Estimates, from a fitted model

Columns: ML-estimated band gap E_g [eV]; ML-estimated highest zone-center phonon frequency [cm⁻¹]; ML-estimated Vickers hardness H_V [GPa]; ML-estimated incompressibility [GPa]
La<sub>0.4</sub>P<sub>0.6</sub>: 0.66 365 5.4 73
Fe<sub>4</sub>La<sub>2</sub>O<sub>9</sub>: 2.1 758 7.4 137
PdCu<sub>2</sub>F<sub>6</sub>: 3.0 560 2.85 65
Hg<sub>6</sub>ZnSe<sub>2</sub>I<sub>6</sub>Cl<sub>4</sub>: 2.4 304 0.50 18.3
H<sub>9</sub>N<sub>3</sub>OCl: 6.6 3337 0.60 18.1
Gd3.1In0.9S6: 2.0 348 3.24 78
Cd<sub>3</sub>Ta<sub>2</sub>Se<sub>9</sub>: 1.4 260 1.83 31.3
BiCsO<sub>3</sub>: 2.3 620 2.20 37.7
BaMg<sub>1.2</sub>Zn<sub>0.8</sub>AlN<sub>3</sub>: 2.8 720 9.3 109
MnCu<sub>2</sub>SiTe<sub>4</sub>: 1.4 351 2.57 52
In<sub>2</sub>Ho<sub>6</sub>SiS<sub>14</sub>: 2.5 493 4.28 72
Cd<sub>0.07</sub>In<sub>0.95</sub>Te<sub>0.05</sub>As<sub>0.93</sub>: 0.54 223 3.53 58
Sr2Sb7HO14: 3.0 1091 3.32 35.5
Y12Mn2Ga3Bi3S29: 1.7 396 3.38 67
P<sub>2</sub>Pt<sub>0.92</sub>Co<sub>0.08</sub>: 0.52 507 16.4 230
Cs<sub>2</sub>K<sub>0.5</sub>Li<sub>1.5</sub>TiO<sub>4</sub>: 4.8 797 2.63 39.4
Nd<sub>2</sub>O<sub>5</sub>Se: 4.4 782 4.61 93
KCe<sub>2</sub>RbS<sub>4</sub>: 2.5 270 1.85 40.7
tetragonal Fe<sub>2</sub>Ti<sub>2</sub>S<sub>2</sub>O<sub>5</sub> [I4/mmm]: 1.2 674 5.1 114
Li<sub>2</sub>BaAsS<sub>4</sub>: 3.1 453 2.22 36.9
Dy2CoTe2O6: 2.4 669 6.1 87
NiCa<sub>2</sub>SO<sub>6</sub>: 4.2 1108 5.5 99
RbSb3(TeO6)2: 3.8 848 5.1 56
HfS1.54Se0.46: 1.7 322 2.53 38.6